Predictions of a model fitted to DFT:

According to ML-DFT (r2SCAN), Ba₃BeZnO₅ (P1) has a rigidity modulus of 35.0 GPa.

At the ML-r2SCAN+D3 level, non-crystalline GeSbTe (atomic ratio Ge:Sb:Te = 3:4:93) (remark: a learned potential made the glass) shows an estimated E_g excluding tail states of 0.85 eV.

According to ML-r2SCAN+U and HSE06, CoAl₄O₇ (Cmcm) has a low-frequency dielectric constant of 6.51.

At the ML-r2SCAN+D4 level, the (011) surface of Al4Cu4Te2S3O3 (P-1) shows a surface energy γ of 0.48 J/m².

At the ML-DFT (r2SCAN) level, MgSeGa (P6̄2m) shows an estimated energy band gap of 0.00 eV.

According to ML-DFT (r2SCAN), Mo in Al at 700 K has a segregation free energy at grain boundaries (ΔF_seg) of -0.34 eV.

At the ML-DFT (r2SCAN) level, a Li₁₂GaPd₂(1 0 0) slab (C2/m) shows a WF of 2.88 eV.

According to ML-HSE06 + spin-orbit coupling, the InₓAl₁₋ₓAs (x = 0.6875)–Cd₀.₁₈₇₅Mg₀.₈₁₂₅Se₀.₇₅Te₀.₂₅ heterointerface, coherently strained to (110)-oriented Ge (remark: this method failed a lab check) has a conduction band offset (Cd₀.₁₈₇₅Mg₀.₈₁₂₅Se₀.₇₅Te₀.₂₅ relative to In₀.₆₈₇₅Al₀.₃₁₂₅As) of 0.20 eV.

According to ML-DFT (r2SCAN), Ca₂₄In₄Cu₃Ni₂Ag₃ (C222) has an estimated energy band gap of 0.00 eV.

At the ML-DFT (r2SCAN) level, amorphous SiO2/HfO2 with an oxide layer of 50% Ag and 50% Lu (remark: a learned potential made the glass; this method failed a lab check; the HfO2 is largely crystalline) shows a threshold-voltage change (ΔV_TH) of -0.804 V.

At the ML-hybrid DFT (HSE06) level, amorphous Bi15Si13Se50S22 (remark: a learned potential made the glass) shows an estimated E_g excluding tail states of 2.32 eV.

According to ML-r2SCANh, Li₃Zr₂Tl₃Si₂O₁₄ (R3̄m) (remark: without LO-TO splitting) has a top zone-centre optical mode of 967 cm⁻¹.

At the ML-r2SCAN with hybrid band edges level, the amorphous HfO₁.₂₂N₀.₅₂/InAlAs₂ insulator-semiconductor interface (remark: a learned potential made the glass; this method failed a lab check) shows a conduction band offset (Hf₁O₁.₂₂N₀.₅₂ minus InAlAs₂) of 1.26 eV.

According to ML-DFT (r2SCAN), a LaAl₁₀Ag₂(0 1 0) slab (Fmmm) has a surface energy γ of 0.91 J/m².

According to ML-r2SCAN, quasi-harmonic to first order, Zr₅Co₅Cu₃Pd₂ (P3̄m1) has a mean linear thermal expansion coefficient at 300 K from r2SCAN of 10.5 ppm/K.

According to ML-hybrid DFT (HSE06), K₂GeTe₃ (Cmc2₁) has an electronic contribution to the dielectric constant of 5.53.